Every entry in this file is a machine-learned estimate of what the listed functional would return, not a calculated or measured result. Some random noise has been added.

For H on Ge's site next to Te on Ge's site in diamond-cubic Ge (Fd-3m), we find the ML-estimated HSE binding energy of the complex (isolated defects minus complex) for neutral pair from neutral constituents to be 2.4 eV.
Going by ML-estimated HSE, the binding energy (positive if they attract) (between neutral defects) for the Pd-Y pair (PdSi–YSi) in diamond cubic silicon (Fd3̄m) should be 2.3 eV.
The E_bind for neutral defects (positive if bound) obtained with ML-estimated HSE for a substitutional molybdenum dopant complexed with manganese in an interstitial position in Ge is 2.79 eV.
The ML-estimated r2SCAN+rVV10 value of the work of adhesion (energy per area to part the interface into relaxed surfaces, leaving the impurity where the energy is lower) for Li (110) on α-silicon nitride-type Si3N4 (0001) with 3.9 atoms/nm² of H between them (remark: this method failed its lab check) is 2.0 J/m2.
The short answer is that the ML-estimated r²SCAN dopant segregation energy for the Bi-on-Si substitution where Ti meets SiGe (100) (remark: an idealized interface) is -1.3 eV.
Within the ML-estimated HSE approximation, the binding energy (positive if they attract) (between neutral defects) for C_i-H_i in h-BN (P63/mmc) takes the value about 5.6 eV.
The ML-estimated r²SCAN functional places the relaxed work of separation (impurity left on the energetically preferred surface) for the Al (111)/ZrSi (210) stack with Ti impurities at 1.1e15 cm⁻² between the layers (remark: not checked against measurements) at 3.30 J/m2.
Modelling a vacancy–Cl defect pair (V_W–Cl_i) in 2H-WSe2 with ML-estimated HSE, one finds that the complex binding energy (neutral pair from neutral constituents, positive if bound) is 0.4 eV.
When F on Si's site next to N on Si's site in zinc-blende SiGe (F-43m, an ordered alloy) is treated with ML-estimated HSE, the pairing energy (neutral pair from neutral constituents, positive means attraction) is 1.3 eV.
We report the ML-estimated HSE binding energy of the complex for neutral pair from neutral constituents (positive = bound) for Co on Hf's site next to N on O's site in monoclinic HfO2 (P21/c) as 0.94 eV.
The value we adopt for the ML-estimated r²SCAN segregation energy (final minus initial energy as the dopant leaves the semiconductor interior for the best interface site) of an extra vanadium atom between lattice sites located at the SiGe (100)/a-Dy2O3 boundary (remark: an idealized interface; a learned potential made the glass) is about -5.8 eV.
Note on Ag on Si's site next to Co on Si's site in diamond cubic Si (Fd-3m): binding energy of the complex (energy cost of separating the pair) for neutral defects with ML-estimated HSE is 0.3 eV.
For reference, the ML-estimated r²SCAN relaxed work of adhesion for Mg (0001) bonded to TiB (101) with a sheet density of 5.2e14 Cr atoms per cm² in between (remark: not checked against measurements) is about 2.32 J/m2.
